ML estimates for possibly hypothetical materials:

Formula  Symmetry  Case  Functional  Remark  Transition level above valence band (0/-1) [eV]
Sr5GeP2  C2  Mg on Sr's site  ML-HSE  further charges may be stable  1.02
orthorhombic MgZnV4O10  No. 38  Fe dopant on a Zn site  ML-r²SCAN with HSE06 band edges  further charges may be stable  3.44
orthorhombic ordered Mg0.5Zn0.5Se  No. 31  Li dopant on a Zn site  ML-r²SCAN+rVV10 with HSE06 band edges  further charges may be stable  0.52
triclinic ordered In0.5Ga1.5O3  No. 2  N dopant on an O site  ML-HSE  further charges may be stable  1.88
LiNbO3  R-3  Hf on Nb's site  ML-r²SCAN with HSE06 band edges  further charges may be stable  1.27
trigonal ordered MoSe0.5S1.5  No. 156  Ta dopant on a Mo site  ML-HSE  further charges may be stable  0.08
Be2SnGeAs4  I-4  Si on Sn's site  ML-HSE  further charges may be stable  1.43
LiZn2(BO3)Cl2  R32  O on Cl's site  ML-HSE  further charges may be stable  2.76
monoclinic LiBaAlP2  No. 12  missing P atom  ML-HSE  further charges may be stable  1.63
monoclinic FrAlGeS3  No. 11  antisite S on the Al sublattice  ML-HSE  further charges may be stable  0.56
BiB3O6  P21/c  Be on B's site  ML-r²SCAN with HSE06 band edges  further charges may be stable  1.05
Mg3Ru2O9  P-1  Nd on Ru's site  ML-r²SCAN with HSE06 band edges  further charges may be stable; 4f levels left out  1.01
monoclinic C2H8N8O6  No. 5  antisite H on the C sublattice  ML-HSE  further charges may be stable  2.19
SiC  P63mc  P on Si's site  ML-DD-RSH-CAM  further charges may be stable  3.64
monoclinic BiAl2As3  No. 9  Mg dopant on an Al site  ML-r²SCAN+rVV10 with HSE06 band edges  further charges may be stable  0.03
Li5NbO5  C2/m  O vacancy  ML-HSE  further charges may be stable  4.39
CdAl4As4S  R3m  Co on Al's site  ML-r²SCAN with HSE06 band edges  further charges may be stable  0.72
monoclinic gallium tantalate  No. 13  W dopant on a Ta site  ML-r²SCAN with HSE06 band edges  further charges may be stable  4.37
Zn2SeS  P-4m2  Mg on Zn's site  ML-HSE  further charges may be stable  3.17
Ba2Y(CS3)2F3  Pbcn  F vacancy  ML-r²SCAN with HSE06 band edges  further charges may be stable  3.45
monoclinic Hf3O3N2  No. 8  La dopant on a Hf site  ML-r²SCAN with HSE06 band edges  further charges may be stable  0.44
orthorhombic Mn3WN4  No. 18  Ti dopant on a W site  ML-HSE  further charges may be stable  0.43
monoclinic tin(II) monofluorophosphate  No. 14  Al dopant on a Sn site  ML-r²SCAN+rVV10 with HSE06 band edges  further charges may be stable  3.10
monoclinic Ba2Sc2(Al2O5)(AlO3)2  No. 15  missing Ba atom  ML-HSE  further charges may be stable  0.79